Machine-learning estimates, not calculations

With ML-r2SCAN+rVV10, we obtain for P4/mmm TaRu(111) on Fm-3m MgO(100) (remark: this method failed a lab check: work of separation) a work of separation of 1.3 J m-2.
Calculations on Fe(111) (Im-3m) deposited on Ni3Se2(10-11) (R32) with ML-r2SCAN+rVV10 yield a work of separation of 2.1 J m-2.
With ML-r2SCAN+rVV10, we obtain for BeTe(111)B (F-43m) deposited on As2Te3(100) (C2/m) a work of separation of 0.1 J m-2.
Calculations on Mo5Si3(101) (I4/mcm) deposited on Pt(111) (Fm-3m) with ML-r2SCAN+rVV10 yield a work of separation of 4.9 J m-2.
With ML-r2SCAN+rVV10, we obtain for I-42m Cu2CdSiTe4(110) on P63/mmc LiNbO2(0001) a work of separation of 0.5 J m-2.
With ML-r2SCAN+rVV10, we obtain for Imm2 Cu2SnTe3(010) on Fm-3m GeTe(100) (remark: this method failed a lab check: work of separation) a work of separation of 0.4 J m-2.
With ML-r2SCAN+rVV10, we obtain for ThTe(110) (Pm-3m) deposited on SiTe2(01-11) (P-3m1) a work of separation of 1.7 J m-2.
Calculations on LaRh(010) (Cmcm) deposited on PrH2(111) (Fm-3m) with ML-r2SCAN+rVV10 yield a work of separation of 1 J m-2.
Calculations on Nb3Te(111) (Pm-3n) deposited on Bi2GeTe4(0001) (R-3m) with ML-r2SCAN+rVV10 (remark: this method failed a lab check: work of separation) yield a work of separation of 2.2 J m-2.
Calculations on NbSe2(0001) (P6_3/mmc) deposited on YNi2(100) (Fd-3m) with ML-r2SCAN+rVV10 yield a work of separation of 2.2 J m-2.
Calculations on HfO2(011) (Pbca) deposited on ZrS3(001) (P2_1/m) with ML-r2SCAN+rVV10 yield a work of separation of 0.4 J m-2.
With ML-r2SCAN+rVV10, we obtain for YB2(11-20) (P6/mmm) deposited on ZrIr3(100) (Pm-3m) a work of separation of 5.1 J m-2.
Calculations on P63/mmc Nb2GaC(0001) on R-3m Sb2Te2Se(0001) with ML-r2SCAN+rVV10 (remark: this method failed a lab check: work of separation) yield a work of separation of 2.5 J m-2.
With ML-r2SCAN+rVV10, we obtain for TmTl(100) (Pm-3m) deposited on Ti6Ge5(010) (Ibam) a work of separation of 2.8 J m-2.
With ML-r2SCAN+rVV10, we obtain for LaYO3(001) (Pnma) deposited on SrGd2O4(001) (Pnma) a work of separation of 1.5 J m-2.
With ML-r2SCAN+rVV10, we obtain for NiS(10-11) (R3m) deposited on CuAl2(101) (I4/mcm) a work of separation of 2 J m-2.
Calculations on ErMg(111) (Pm-3m) deposited on ThTe(111) (Pm-3m) with ML-r2SCAN+rVV10 yield a work of separation of 2.4 J m-2.
With ML-r2SCAN+rVV10, we obtain for Co2FeSi(111) (Fm-3m) deposited on NbAs(101) (I4_1md) a work of separation of 3.8 J m-2.
Calculations on I-42m V3S(100) on I41md TaP(103) with ML-r2SCAN+rVV10 yield a work of separation of 3.2 J m-2.
With ML-r2SCAN+rVV10, we obtain for Mg2Si(110) (Fm-3m) deposited on Rb2ZnCl4(010) (Pnma) a work of separation of 0.6 J m-2.
Calculations on Ibam V6Si5(011) on Pm-3m RuAl(111) with ML-r2SCAN+rVV10 yield a work of separation of 5.1 J m-2.
With ML-r2SCAN+rVV10, we obtain for HoTl(100) (Pm-3m) deposited on FeSn(0001) (P6/mmm) a work of separation of 3.1 J m-2.
Calculations on YSi2(001) (I4_1/amd) deposited on ZnSe(100) (F-43m) with ML-r2SCAN+rVV10 (remark: this method failed a lab check: work of separation) yield a work of separation of 1.1 J m-2.
With ML-r2SCAN+rVV10, we obtain for ZrS(001) (P4/nmm) deposited on ScB2(11-20) (P6/mmm) a work of separation of 2.1 J m-2.